Source of all values: a machine-learned model estimating the named method's output, not calculations or measurements. Some random noise has been added.

Entry for S occupying one O site paired with an interstitial Sc atom at nearest-neighbour distance in wurtzite ZnO: ML-estimated HSE06 binding energy (drop in energy from two distant neutral defects to one neutral pair) = -0.19 eV.
Turning to the Nb3Rh/Si(110) interface with B substituting for Si (remark: an idealized interface), the ML-estimated r2SCAN interfacial dopant segregation energy amounts to -1.42 eV.
For a system consisting of SiGe, ordered as zinc blende (the real alloy is random) containing one C atom in an interstitial position and O on the Si sublattice as nearest neighbours, the ML-estimated HSE06 binding energy (neutral pair relative to its separate neutral parts, positive if bound) is 2.74 eV.
ML-estimated HSE06 | one Cd atom in place of a host Sn atom and the As-on-Sn substitution in adjacent positions in the SnO lattice (remark: all defects neutral) | pair binding energy | 0.92 eV
The ML-estimated HSE06 data give the pairing energy (isolated neutral defects minus neutral pair, positive if bound) for the nearest-neighbour configuration of the Cu-on-Ga substitution and an interstitial Au atom in GaN as 3.0 eV.
Note on a complex of a single Ru interstitial and an extra Sc atom between lattice sites at nearest-neighbour separation in monoclinic ZrO2: neutral-state binding energy with ML-estimated HSE06 is 0.9 eV.
Going by ML-estimated r2SCAN+rVV10, the interfacial work of separation (both surfaces relaxed, impurity retained by the one that binds it more strongly) for C54-type TiSi2(111) covered first with 10.4 B atoms per square nanometre and then with Ce(111) (remark: this method has passed no lab check, and failed one on pairs that react) should be 2.96 J/m2.
The ML-estimated r2SCAN result for the segregation energy per atom (most stable interface position minus a position inside the semiconductor) of the H_i defect located at the Ge(111)/TiSi2 boundary (remark: an idealized interface) is -0.9 eV.
ML-estimated r2SCAN | the Ta(110)/N-ended Ta2N(11-21) (ε-Fe2N structure) interface after the addition of 2.0e14 Si atoms per square centimetre (remark: not checked against measurements) | work of adhesion (energy per area to part the interface into relaxed surfaces, leaving the impurity where the energy is lower) | about 3.3 J/m²
System: Se at a site normally held by N adjacent to a single N vacancy in β-Si3N4; functional: ML-estimated HSE06; pair binding strength (energy by which the neutral pair lies below its separate neutral constituents): about 2.2 eV.
Property: pair dissociation energy (energy needed to split the neutral pair into isolated neutral defects); system: a pair of adjacent defects in hexagonal La2O3 comprising the Ru interstitial and the Pd interstitial; ML-estimated HSE06 value: 1.2 eV.
For SiGe, ordered as zinc blende (the real alloy is random) with a vacancy on the Si sublattice sitting right next to the In_Si substitutional defect, ML-estimated HSE06 gives the pair dissociation energy (energy needed to split the neutral pair into isolated neutral defects) as about 1.9 eV.
ML-estimated HSE06 predicts the binding energy (neutral pair relative to its separate neutral parts, positive if bound) for one Hf atom in an interstitial position and Cu substituting for Sc on neighbouring sites in bixbyite Sc2O3 to be about 8.86 eV.
If you need the pair binding energy (neutral charge states, negative if unbound) for the nearest-neighbour pair of Al at an interstitial site and the C-on-Y substitution in bixbyite Y2O3, ML-estimated HSE06 gives 4.7 eV.
